{"compound": "Al1 Cu2 In1 S1 Se3", "space_group": "P1, No. 1", "system": "at 300 K", "method": "ML-r²SCAN", "lattice contribution to thermal conductivity in the isotopically pure limit [W/mK]": 5.1}
{"compound": "La2Ce2SnTeSe4", "space_group": "R3", "method": "ML-r²SCAN", "mean κ_lat at room temperature with no phonon–isotope scattering (r2SCAN phonon BTE) [W/mK]": 1.91}
{"compound": "Ag2 Cd1 S4 Si1", "space_group": "Pmn2_1, No. 31", "system": "at 300 K", "method": "ML-r²SCAN", "lattice contribution to thermal conductivity in the isotopically pure limit [W/mK]": 0.74}
{"compound": "Al5 C12 Ga10 O3 Sc3", "space_group": "R3m, No. 160", "method": "ML-r2SCAN+rVV10", "mean κ_lat at room temperature with no phonon–isotope scattering (r2SCAN phonon BTE) [W/mK]": 22.5}
{"compound": "Mg1 Se2", "space_group": "Pa-3, No. 205", "method": "ML-r²SCAN", "mean κ_lat at room temperature with no phonon–isotope scattering (r2SCAN phonon BTE) [W/mK]": 7.4}
{"compound": "RaTi4O9", "space_group": "Pmmn", "system": "at 300 K", "method": "ML-r²SCAN", "lattice contribution to thermal conductivity in the isotopically pure limit [W/mK]": 2.54}
{"compound": "Cd1 Hg3 S2 Se4 Si2", "space_group": "P4/mbm, No. 127", "system": "at 300 K", "method": "ML-r2SCAN+rVV10", "lattice contribution to thermal conductivity in the isotopically pure limit [W/mK]": 0.53}
{"compound": "Mg31 O32 Zn1", "space_group": "P4/mmm, No. 123", "system": "at 300 K", "method": "ML-r²SCAN", "lattice contribution to thermal conductivity in the isotopically pure limit [W/mK]": 32}
{"compound": "PbFCl-type SrIF", "system": "at 300 K", "method": "ML-r²SCAN", "lattice contribution to thermal conductivity in the isotopically pure limit [W/mK]": 2.09}
{"compound": "O21 Pb8 Se3 Si8", "space_group": "Pm, No. 6", "system": "at 300 K", "method": "ML-r²SCAN", "lattice contribution to thermal conductivity in the isotopically pure limit [W/mK]": 0.87}
{"compound": "As2 F2 O6 Ti1", "space_group": "P-3, No. 147", "system": "at 300 K", "method": "ML-r2SCAN+rVV10", "lattice contribution to thermal conductivity in the isotopically pure limit [W/mK]": 4.2}
{"compound": "Cl1 Nb1 O4 Sr2", "space_group": "P3m1, No. 156", "method": "ML-r²SCAN", "mean κ_lat at room temperature with no phonon–isotope scattering (r2SCAN phonon BTE) [W/mK]": 2.83}
{"compound": "Mo1 Ni3 O6", "space_group": "R3, No. 146", "method": "ML-r²SCAN", "mean κ_lat at room temperature with no phonon–isotope scattering (r2SCAN phonon BTE) [W/mK]": 7.4}
{"compound": "As2 S3", "space_group": "P2_1/c, No. 14", "system": "at 300 K", "method": "ML-r2SCAN+rVV10", "lattice contribution to thermal conductivity in the isotopically pure limit [W/mK]": 3.3}
{"compound": "Ba1 O7 Te2 Zn1", "space_group": "Ama2, No. 40", "system": "at 300 K", "method": "ML-r²SCAN", "lattice contribution to thermal conductivity in the isotopically pure limit [W/mK]": 3.3}
{"compound": "AuAlSeS", "space_group": "I212121", "system": "temperature: 300", "method": "ML-r2SCAN+D4", "mean κ_lat at room temperature with no phonon–isotope scattering (r2SCAN phonon BTE) [W/mK]": 1.71}